Estimates for ideal, clean interfaces

crystal	functional	interface separation energy [J/m^2]
Cs (110)/Mo$_{3}$B$_{2}$ (201) interface	estimated r2SCAN+rVV10	1